Rough figures, taken from calculations and perturbed at random.

The entry for scandium substituted for aluminum or gallium at the interface between AlN and the GaN(0001) substrate (0.71×10¹⁴ cm⁻²) records the approximate r2SCAN meta-GGA shift of the band offsets (AlN less GaN) as 0.01 eV.
Checked the approximate r2SCAN meta-GGA shift of the band offsets (In0.5Al0.5P less In0.5Ga0.5P) for As incorporated on the P sublattice at the In0.5Al0.5P-on-In0.5Ga0.5P(001) interface (0.78×10¹⁴ cm⁻²) and got -0.02 eV.
Our approximate r2SCAN meta-GGA estimate of the shift of the band offsets (Ge less Si) for O in an interfacial interstitial site of the Ge-on-Si(110) heterostructure (0.8×10¹⁴ cm⁻²) is about 0.0 eV.
For a system consisting of an interfacial C_Ge or C_Si defect in the Ge/Si(001) heterostructure (1.69×10¹⁴ cm⁻²), the approximate r2SCAN meta-GGA shift of the band offsets (Ge less Si) is about -0.01 eV.
Entry for AlAs on GaAs(001) with Cl incorporated interstitially at the interface (1.56×10¹⁴ cm⁻²): approximate HSE06 hybrid DFT shift of the band offsets (AlAs less GaAs) = 0.06 eV.
Within approximate HSE06 hybrid DFT, the shift of the band offsets (Ge less Si) for O as an interstitial at the interface of Ge on Si(110) (1.59×10¹⁴ per cm²) comes to about 0.01 eV.
Q: What is the approximate HSE06 hybrid DFT shift of the band offsets (Al0.5Ga0.5As less GaAs) for Al0.5Ga0.5As on GaAs(001) with Cl incorporated interstitially at the interface (1.56×10¹⁴ cm⁻²)? A: about 0.09 eV.
The approximate HSE06 hybrid DFT data give the shift of the band offsets (Ge less Si) for an interfacial Pb_Ge or Pb_Si defect in the Ge/Si(001) heterostructure (1.69×10¹⁴ cm⁻²) as about 0.0 eV.
The predicted shift of the band offsets (Si0.5Ge0.5 less Si) for Si0.5Ge0.5 on (111) Si with C substitution for either Ge or Si at the interface (1.95×10¹⁴ cm⁻²) (remark: the alloy is an ordered stand-in), using approximate HSE06 hybrid DFT, is -0.09 eV.
With approximate r2SCAN meta-GGA, the shift of the band offsets (Si0.5Ge0.5 less Si) for Pb in place of Ge or Si at the interface of Si0.5Ge0.5 on Si(001) (0.84×10¹⁴ per cm²) (remark: the alloy is an ordered stand-in) is about 0.01 eV.
Property: shift of the band offsets (AlAs less GaAs); system: N in place of As at the interface of AlAs on GaAs(001) (0.78×10¹⁴ per cm²); approximate r2SCAN meta-GGA value: 0.0 eV.
